Compound	Functional	Remark	Interfacial work of separation [J/m^2]
β-Zr2N2S(0001)/hexagonal beryllium oxide (11-20) interface	ML-r2SCAN+rVV10	this method failed a lab check	1.02
P63/mmc Na3Sb(10-10) on Fm-3m SrS(100)	ML-r2SCAN+rVV10	this method failed a lab check	0.43
body-centered cubic sodium(110)/hexagonal gallium nitride (10-10) interface	ML-r2SCAN+rVV10	this method failed a lab check	1.18
orthorhombic hafnium pentatelluride (010)/fcc copper(111) interface	ML-r2SCAN+rVV10	this method failed a lab check	0.97
rutile-type iridium oxide (101)/rhombohedral NaHoS2(10-14) interface	ML-r2SCAN+rVV10	this method failed a lab check	1.30
tetragonal yttrium pyrogermanate (100)/cubic silicon(100) interface, coincidence cell 3	ML-r2SCAN+rVV10	this method failed a lab check	1.72
cubic LaPd3(100)/MgZr2O5(110) (Cmcm) interface	ML-r2SCAN+rVV10	this method failed a lab check	1.42
L12 ThRh3(110)/cubic barium stannate (100) interface, coincidence cell 2	ML-r2SCAN+rVV10	this method failed a lab check	2.86